A fitted model's guesses

Mn2FeCu (space group No. 119)
functional: ML-DFT (PBEsol)
electron-phonon resistivity at 300 K: 25.6 micro-ohm cm

PtSc6N4 (space group I4/mmm)
functional: ML-DFT (r2SCAN)
electron-phonon resistivity at 300 K: 25.0 micro-ohm cm

Ni2Mn3Ge (space group R3)
functional: ML-DFT (r2SCAN)
electron-phonon resistivity at 300 K: 87 micro-ohm cm

Y8Ge5Te (space group No. 82)
functional: ML-PBEsol with spin–orbit coupling
electron-phonon resistivity at 300 K: 175 micro-ohm cm